Q: What does ML-r²SCAN+rVV10 give for bilayer CdAlCl4 (remark: this method failed a lab check)?
A: The separation work is 0.165 J m-2.

Q: What does ML-r²SCAN+rVV10 give for C13H21Cl2Ir (P-1)?
A: The E_form is -0.16 eV/atom.

Q: What does ML-r²SCAN+D4 give for the (11-20) surface of Rh3C2 (R-3m)?
A: The work function is 4.64 eV.

Q: What does ML-r2SCAN meta-GGA give for Ca at infinite dilution in Sn (I41/amd)?
A: The enthalpy of dissolution of the solute from its elemental form is -1.11 eV.

Task: estimate the ML-r2SCAN meta-GGA result for an amorphous SiO2/HfO2 gate stack with 75% Ga–25% Ba oxide dipole layer (remark: a learned potential made the glass; this method failed a lab check; the HfO2 is largely crystalline).
Answer: ΔV_th -0.409 V

Task: estimate the ML-r²SCAN+U+rVV10 and HSE06 result for NaMnCl3 (Pc).
Answer: optical dielectric constant 2.86

Q: What does ML-r²SCAN+rVV10 give for bilayer NiCoS2 (remark: this method failed a lab check)?
A: The separation work is 0.427 J m-2.

Task: estimate the ML-r2SCAN meta-GGA result for the (210) surface of ScAlO3 (Pna21).
Answer: E_vac − E_VBM 6.71 eV

Task: estimate the ML-r2SCAN meta-GGA result for a NiNbFe2(150) slab (Cmmm).
Answer: work function 4.28 eV

Q: What does ML-r²SCAN with HSE06 band edges give for O-site N (N_{O}) in GaPO4 (P3121) (under the most favorable growth conditions for the defect) (remark: further charges may be stable)?
A: The formation energy (E_F = E_g/2) is 2.51 eV.

Q: What does ML-r²SCAN+rVV10 give for an Au(111)/OsB2(110) (ruthenium diboride structure) stack (remark: this method failed a lab check)?
A: The work of interfacial separation per unit area is 2.58 J m-2.

Task: estimate the ML-r²SCAN+rVV10 result for a film of hexagonal CdS(11-20) on orthorhombic LiC(011) (remark: this method failed a lab check).
Answer: interface separation energy 0.48 J m-2

Q: What does ML-r2SCAN meta-GGA give for B and Si on each other's sites in Sr3Si2B6O16 (P-1) (charge: 0)?
A: The energy required to interchange two atoms on nearby lattice sites is 0.85 eV.

Task: estimate the ML-r2SCAN meta-GGA result for Sc5Be3Cd2Cu5Se15 (P21/m).
Answer: K_0 69 GPa

Q: What does ML-HSE06 hybrid DFT give for Zn-site vanadium in Ba3SrZn2As2O12 (R3m) (remark: further charges may be stable)?
A: The charge-state transition level (1+/0) referenced to the VBM is 2.96 eV.

Q: What does ML-r²SCAN+rVV10 with HSE06 band edges give for Cmc21 K2Se3(110) on P63/mmc MoTe2(0001)?
A: The valence-band edge of K2Se3 above that of MoTe2 is 0.09 eV.

Q: What does ML-HSE06 hybrid DFT give for Ga6Si26Sb13Te55 glass (remark: a learned potential made the glass)?
A: The estimated band gap (tail states excluded) is 1.68 eV.

Task: estimate the ML-r2SCAN meta-GGA result for a Tl3LaO3(0001) slab (P63/m).
Answer: surface energy σ 0.11 J m-2

Task: estimate the ML-r²SCAN with HSE06 band edges result for a Si vacancy (V_{Si}) in SiBiS (P21) (remark: further charges may be stable).
Answer: charge-state transition level (0/1-) referenced to the VBM 0.61 eV

Task: estimate the ML-r²SCAN with HSE06 band edges result for a Ti2Ga/InAlP2(110) Schottky contact (remark: this method failed a lab check).
Answer: Schottky barrier to the conduction band 0.88 eV

Task: estimate the ML-r2SCAN meta-GGA result for Ir at infinite dilution in body-centered cubic Ta.
Answer: enthalpy of dissolution of the solute from its elemental form -1.91 eV

Task: estimate the ML-HSE06 hybrid DFT result for a LiMn2O3(121) slab (P-1) (from the bulk band edges).
Answer: E_vac − E_VBM 4.97 eV

Q: What does ML-r²SCAN+rVV10 give for a Ni(001)/Ti-ended TiB2(0001) (aluminium diboride structure) stack (remark: this method failed a lab check)?
A: The work of interfacial separation per unit area is 5.72 J m-2.

Task: estimate the ML-r²SCAN+rVV10 result for a film of InSe(0001) [P63/mmc] on tetragonal Sr4As2O(001) (remark: this method failed a lab check).
Answer: interface separation energy 0.41 J m-2

Q: What does ML-r2SCAN meta-GGA give for N in Pd at 600 K?
A: The free energy of grain boundary segregation is -0.36 eV.

Task: estimate the ML-r²SCAN+rVV10 result for C16H20NiO10 (P-1) (remark: without LO-TO splitting).
Answer: highest optical phonon frequency at Γ 3396 cm-1

Task: estimate the ML-r²SCAN+rVV10 with HSE06 band edges result for Se-site Br (Br_{Se}) in Mg3Al2Ge2Se7S (P-1) (remark: further charges may be stable).
Answer: charge-state transition level (1+/0) referenced to the VBM 1.77 eV

Task: estimate the ML-r²SCAN+rVV10 result for a film of cubic ZrN(100) on antifluorite Ir2P(100) (remark: this method failed a lab check).
Answer: interface separation energy 4.03 J m-2

Q: What does ML-r²SCAN, quasi-harmonic to first order give for Hf19Sc16Te2C30 (P2/m)?
A: The direction-averaged linear expansion coefficient α_L(300 K) computed with the r2SCAN functional is 6.6 ppm/°C.

Task: estimate the ML-r2SCAN meta-GGA result for SiO2 with a MoPd metal gate (remark: a learned potential made the glass; this method failed a lab check).
Answer: effective work function (EWF) 4.47 eV

Task: estimate the ML-r²SCAN+U result for CuSc3O5 (R-3c).
Answer: effective mass of a hole (m*_h) 5.2 mₑ

Q: What does ML-r2SCAN meta-GGA give for Y2Au on 6H-SiC(0001)?
A: The specific interface energy γ_i is 1.28 J m-2.